Estimates for ideal, clean interfaces

Calculations on TiC(100) (Fm-3m) grown on IrF3(10-14) (R-3c) with estimated r2SCAN+rVV10 (remark: this method failed a lab check: work of separation) yield a work of separation of 2.32 J/m².
Calculations on Mo(100) (Im-3m) grown on CaSO4(001) (Cmcm) with estimated r2SCAN+rVV10 (remark: this method failed a lab check: work of separation) yield a work of separation of 0.7 J/m².
With estimated r2SCAN+rVV10, we obtain for the Sr(001)–V2C(111) interface (remark: this method has passed no lab check, and failed one on pairs that react) a work of separation of 1.83 J/m².
Calculations on PtCoO2(0001) (R-3m) grown on K(111) (Im-3m) with estimated r2SCAN+rVV10 yield a work of separation of 2.83 J/m².
Calculations on CuAl2(110) (I4/mcm) grown on ZrN(100) (Fm-3m) with estimated r2SCAN+rVV10 yield a work of separation of 1.94 J/m².
Calculations on TbZn(111) (Pm-3m) grown on Ta5Ge3(110) (I4/mcm) with estimated r2SCAN+rVV10 yield a work of separation of 3.38 J/m².
With estimated r2SCAN+rVV10, we obtain for P-6m2 ZrTe(10-10) on P6/mmm LaGa2(0001) a work of separation of 1.91 J/m².
Calculations on Pnma BaCu2Se2(101) on R-3m Ge4As2Te7(0001) with estimated r2SCAN+rVV10 yield a work of separation of 0.36 J/m².
With estimated r2SCAN+rVV10, we obtain for P6/mmm YSi2(11-20) on P-62m Pd2Ge(10-10) a work of separation of 2.32 J/m².
With estimated r2SCAN+rVV10, we obtain for GdVO4(110) (I4_1/amd) grown on MgSiAs2(100) (I-42d) a work of separation of 1.01 J/m².
Calculations on the Rh(111)–TaSi2(10−11) interface with estimated r2SCAN+rVV10 (remark: this method has passed no lab check, and failed one on pairs that react) yield a work of separation of 4.75 J/m².
With estimated r2SCAN+rVV10, we obtain for Fm-3m Au(100) on Pm-3m RuAl(110) a work of separation of 3.48 J/m².
Calculations on Pd(100) (Fm-3m) grown on FePt(001) (P4/mmm) with estimated r2SCAN+rVV10 yield a work of separation of 5.6 J/m².
Calculations on TaON(100) (P2_1/c) grown on HfO2(010) (Pbca) with estimated r2SCAN+rVV10 yield a work of separation of 3.66 J/m².
With estimated r2SCAN+rVV10, we obtain for CuAu(101) on ReO3(110) (rhenium trioxide structure) (remark: this method has passed no lab check, and failed one on pairs that react) a work of separation of 0.56 J/m².
With estimated r2SCAN+rVV10, we obtain for TaSe3(001) (P2_1/m) grown on Pm(0001) (P6_3/mmc) a work of separation of 2.49 J/m².
Calculations on Ru7B3(0001) (P6_3mc) grown on Tc(0001) (P6_3/mmc) with estimated r2SCAN+rVV10 yield a work of separation of 5.43 J/m².
With estimated r2SCAN+rVV10, we obtain for Fm-3m Ac(100) on Fm-3m KBr(100) (remark: this method failed a lab check: work of separation) a work of separation of 0.3 J/m².
Calculations on Lu(0001) (P6_3/mmc) grown on TaSb2(001) (C2/m) with estimated r2SCAN+rVV10 yield a work of separation of 3 J/m².
With estimated r2SCAN+rVV10, we obtain for ZrRh3(100) (Pm-3m) grown on MoSe2(0001) (P6_3/mmc) (remark: this method failed a lab check: work of separation) a work of separation of 1.7 J/m².
With estimated r2SCAN+rVV10, we obtain for YIr2(110) (Fd-3m) grown on DyH2(110) (Fm-3m) a work of separation of 3.05 J/m².
Calculations on Al(111) on Y2Si2O7(110) (thortveitite structure) with estimated r2SCAN+rVV10 (remark: this method failed a lab check: a work of adhesion's change between two substrates) yield a work of separation of 1 J/m².
Calculations on Zr(0001) (P6_3/mmc) grown on ThO2(110) (Fm-3m) with estimated r2SCAN+rVV10 (remark: this method failed a lab check: work of separation) yield a work of separation of 1.55 J/m².
With estimated r2SCAN+rVV10, we obtain for TiN(100) (Fm-3m) grown on Pd3Te2(110) (Cmcm) a work of separation of 1.28 J/m².